RhSnTe4 (C2/m) was studied in ML-DFT (PBEsol), where its room-temperature resistivity equals 50 uOhm cm.
LaYTi12S16 (Fm-3m) was studied in ML-DFT (r2SCAN), where its room-temperature resistivity equals 144 uOhm cm.
Within ML-DFT (r2SCAN), V2AlN (Pnma) is found to have a room-temperature resistivity of 60 uOhm cm.
LaY3Co8P8 (P4/mmm) was studied in ML-DFT (r2SCAN), where its room-temperature resistivity equals 29 uOhm cm.
KNb6N8 (P-6) was studied in ML-DFT (r2SCAN), where its room-temperature resistivity equals 189 uOhm cm.
Within ML-DFT (r2SCAN), Sc2MgIr4In (Cmmm) is found to have a room-temperature resistivity of 4.4 uOhm cm.
Within ML-DFT (PBEsol), Sc6RhSe4 (I4/mmm) is found to have a room-temperature resistivity of 61 uOhm cm.
Within ML-DFT (r2SCAN), Sc2PbLi (P63/mmc) is found to have a room-temperature resistivity of 60 uOhm cm.
Fe2CoAl (P4mm) was studied in ML-DFT (PBEsol), where its room-temperature resistivity equals 14 uOhm cm.
EuSi3 (Pm-3m) was studied in ML-DFT (PBEsol), where its room-temperature resistivity equals 29 uOhm cm.
V6RuRh (R-3m) was studied in ML-DFT (PBEsol), where its room-temperature resistivity equals 13 uOhm cm.
Within ML-DFT (PBEsol), TiMoB2 (Amm2) is found to have a room-temperature resistivity of 12 uOhm cm.
RbW4O12 (Im-3m) was studied in ML-DFT (r2SCAN), where its room-temperature resistivity equals 17 uOhm cm.
NbZn2 (Immm) was studied in ML-PBEsol+SOC, where its room-temperature resistivity equals 21 uOhm cm.
Within ML-DFT (r2SCAN), ZrTiSb (Pmmn) is found to have a room-temperature resistivity of 50 uOhm cm.
In3SiO6 (R-3) was studied in ML-DFT (r2SCAN), where its room-temperature resistivity equals 45 uOhm cm.
Within ML-DFT (PBEsol), Li2Ni6RhH9 (P-3m1) is found to have a room-temperature resistivity of 13 uOhm cm.
Within ML-DFT (r2SCAN), Ga4Cu2Bi9Pt9 (P4/mmm) is found to have a room-temperature resistivity of 33 uOhm cm.
TiPt2Cu (I4/mmm) was studied in ML-DFT (PBEsol), where its room-temperature resistivity equals 11 uOhm cm.
Within ML-DFT (r2SCAN), Rh3Si4 (Pmm2) is found to have a room-temperature resistivity of 35 uOhm cm.
Within ML-DFT (r2SCAN), TaTi2Nb15Cu6C8 (P6/m) is found to have a room-temperature resistivity of 109 uOhm cm.
Ti10Ga3As2C5 (Imma) was studied in ML-DFT (r2SCAN), where its room-temperature resistivity equals 42 uOhm cm.
YN (Fm-3m) was studied in ML-DFT (PBEsol), where its room-temperature resistivity equals 41 uOhm cm.
Ni3Ta (Pm-3m) was studied in ML-DFT (PBEsol), where its room-temperature resistivity equals 19 uOhm cm.